ML estimates for real and hypothetical materials (not simulated directly).

According to ML-r2SCAN+U, the (10-12) surface of SrCaCuF6 in P-31c (from the bulk band edges) has an ionization potential of 6.97 eV.
According to ML-r2SCAN+rVV10, Rh (111) on C54-type TiSi₂ (001) (remark: this method failed a lab check) has a work of separation of 5.18 J/m².